Surrogate-model predictions

When Bi on the Si site paired with a Si vacancy with charge -1 in SiC in P63mc (4H) is calculated with ML-predicted r2SCAN, the diffusion barrier is 4.46 eV.